Surrogate-model predictions for known or invented materials (not simulated directly):

We ran ML-r2SCAN+U on NaCrF6 in P42nm and found that its magnetisation is 0.085 T. We ran ML-r²SCAN on V<sub>3</sub>CrSi in P2<sub>1</sub>3, cubic and found that its magnetisation is 0.094 T.